Output of a DFT surrogate for real and hypothetical materials

Sn₆GaIn₂Mg₆Ge₂ (P3̄1m, No. 162)
functional: ML-DFT (r2SCAN)
elastic modulus c13: 36 GPa

CaCIrO₆ (P3̄1c, No. 163), T = 300 K
functional: ML-DFT (r2SCAN)
phonon frequency at which cumulative κ_lat reaches 50% of the total: 65 1/cm